Estimates, from a fitted model

For each compound: ML-estimated thermal conductivity [W/(m K)]; ML-estimated energy of formation [eV/atom]; ML-estimated shear modulus [GPa]
Cd0.88Be0.12Te | 1.75 -0.49 15.5
Ce0.8Gd0.2O1.75 | 5.6 -3.83 75
CrGa2AgTe3S2 | 0.88 -0.53 19.0
PbS0.89Se0.11 | 1.30 -0.49 28.7
V1.6As0.4O5 | 2.62 -2.15 36.9
Zn0.99Cd0.01Te | 9.4 -0.60 23.1
Al2Si0.9Ge0.1O5 | 8.0 -3.33 101
ClH2O6RbS2Zn | 1.14 -1.50 14.8
CsSmTe2 | 1.13 -1.62 16.3
Fe3S10Sr4 | 2.01 -1.38 19.7
NaErTe2 | 1.74 -1.47 20.0
TlBiO3 | 1.18 -0.97 35.3
Ca2.9Fe0.1Al2Si3O12H0.28 | 5.8 -3.37 105
Na3Nd2B3O9 | 1.71 -2.92 34.5
CuCo0.2Sn1.8S4 | 1.28 -0.50 26.2
hexagonal Zr0.1B2Mo0.9 [P6/mmm] | 52 -0.46 187
EuSnTa | 5.0 -0.46 32.6
RbS5SiTa | 0.98 -1.14 17.0
BiKTe2 | 0.78 -0.61 15.8
Ge0.7Sn0.3 | 7.8 0.03 36.4
CsErO8W2 | 2.26 -2.70 39.1
Zn0.84Be0.04Mg0.12Se0.9S0.1 | 3.06 -0.95 27.5
Ba9FeS7Se3 | 1.04 -2.21 22.8
Ga0.8In0.2Se | 5.5 -0.75 17.7
Se0.8S0.2 | 1.33 0.00 9.4
Bi3LaS6 | 0.64 -0.82 24.3
Al6Tl3Te3As4P3 | 1.49 -0.45 25.2
Sc1.12Ga0.045Ge0.855Ir0.98 | 2.85 -0.98 69
rhombohedral Ga0.94In0.06N [R3m] | 37.6 -0.67 108
KGaTe2 | 1.27 -0.82 11.9
hexagonal Zr0.7Mo1.3P [P-62m] | 12.1 -0.89 113
As2NO | 5.9 -0.44 22.0